Rough figures, taken from calculations and perturbed at random

formula & space group & system & theory & remark & result \\
\hline
zinc blende GaAs & F-43m, cubic & interstitial C (C_i) diffusion, neutral charge state, unpaired electrons: 2 & approximate HSE06 hybrid DFT & The search reached its limit of time before it had tried every likely hop, so a lower path is likelier than usual; If the spin changes on the way, to 0 unpaired electrons, the barrier in r2SCAN could be as low as 0.86 eV; If the spin changes on the way, to 0 unpaired electrons, the barrier in HSE06 could be as low as 0.87 eV & ΔEm for 3D migration 0.81 eV \\
SiO2 & P3221 & P migration by the interstitial mechanism, α-quartz, charge -1 & approximate r2SCAN meta-GGA & - & energy barrier for migration along [0 0 1] 0.84 eV \\